Task: estimate the ML model of the study of adsorption in HSE06 (starting from r2SCAN's structures) result for the (111) face of TiCu3Si3Ni6Pb2 (space group Amm2, #38).
Answer: adsorption energy of O by HSE06 -0.7 eV

Q: What does an ML model of the study of adsorption in HSE06+D4 (starting from r2SCAN's structures) give for the (001) face of CuGa3P2Te2 (space group P-4m2, #115)?
A: The adsorption energy of S by HSE06+D4 is 0.7 eV.

Task: estimate the ML-RPBE result for the (112) face of La2Ru2Si (space group C2/c, #15).
Answer: adsorption energy of O by RPBE -1.7 eV

Q: What does ML-RPBE give for the (010) face of Eu2Ir2O7 (space group P-1, #2)?
A: The adsorption energy of N by RPBE is 1.5 eV.

Task: estimate the ML-BEEF-vdW, on RPBE's structures result for the (010) surface of Zr3Al2Ge (space group Cmcm).
Answer: adsorption energy of H by BEEF-vdW -0.3 eV

Task: estimate the ML-RPBE result for the (0001) face of SrIn(BO3)2 (space group R-3, #148).
Answer: adsorption energy of H by RPBE -1.7 eV

Task: estimate the ML-RPBE result for the (100) face of La4RhTe3 (space group Pm-3m, #221).
Answer: adsorption energy of H by RPBE -0.5 eV

Task: estimate the ML-DFT-r2SCAN result for the (112) face of NiCo2 (space group P4/mmm, #123).
Answer: adsorption energy of CH3 by r2SCAN 0.4 eV

Task: estimate the ML model of the study of adsorption in HSE06+D4 (starting from r2SCAN's structures) result for the (211) face of GdSnB4 (space group Pbam, #55).
Answer: adsorption energy of O by HSE06+D4 -2.0 eV

Q: What does ML-RPBE give for the (0001) face of TeSn2 (space group P-3m1, #164)?
A: The adsorption energy of H by RPBE is 0.7 eV.

Task: estimate the ML-RPBE result for the (132) face of YCu5Au7 (space group Imm2, #44).
Answer: adsorption energy of N by RPBE 1.0 eV

Task: estimate the ML-RPBE result for the (100) face of Rh2I (space group Pnma, #62).
Answer: adsorption energy of H by RPBE -0.2 eV

Q: What does ML-DFT-r2SCAN give for the (101) face of SrHg2 (space group Imma, #74)?
A: The adsorption energy of OH by r2SCAN is -1.4 eV.

Q: What does ML-DFT-r2SCAN give for the (001) face of WTi2Te4 (space group C2/m, #12)?
A: The adsorption energy of H by r2SCAN is -0.1 eV.

Q: What does ML-RPBE give for the (110) face of Mg6Co5Ge2W4 (space group I4/mmm, #139)?
A: The adsorption energy of S by RPBE is -2.5 eV.

Q: What does an ML model of the study of adsorption in HSE06+D4 (starting from r2SCAN's structures) give for the (100) face of Fe2Al5VO12 (space group P-1, #2)?
A: The adsorption energy of H by HSE06+D4 is -0.4 eV.

Q: What does an ML model of the study of adsorption in HSE06+D4 (starting from r2SCAN's structures) give for the (210) face of ZrC (space group Fm-3m, #225)?
A: The adsorption energy of H by HSE06+D4 is -0.9 eV.

Task: estimate the ML-DFT-r2SCAN result for the (01-15) surface of ZrTi15S32 (space group R-3m).
Answer: adsorption energy of S by r2SCAN -0.2 eV

Task: estimate the ML model of the study of adsorption in HSE06 (starting from r2SCAN's structures) result for the (001) face of NaAlP2O7 (space group P21/c, #14).
Answer: adsorption energy of OH by HSE06 1.9 eV

Q: What does ML-RPBE give for the (0001) face of AgFe6Sn6 (space group P6/mmm, #191)?
A: The adsorption energy of C by RPBE is 2.3 eV.

Task: estimate the ML-DFT-r2SCAN result for the (010) face of Mn6Ir5 (space group Ibam, #72).
Answer: adsorption energy of O by r2SCAN -0.7 eV

Q: What does ML-DFT-r2SCAN give for the (001) surface of BaMgNi4P4 (space group P4/mmm)?
A: The adsorption energy of H by r2SCAN is 0.0 eV.

Q: What does an ML model of the study of adsorption in HSE06+D4 (starting from r2SCAN's structures) give for the (31-2) face of Sc2Hf3N4 (space group C2/m, #12)?
A: The adsorption energy of O by HSE06+D4 is -3.1 eV.

Q: What does ML-RPBE give for the (11-22) face of Li2YCuP2 (space group P3m1, #156)?
A: The adsorption energy of N by RPBE is 0.9 eV.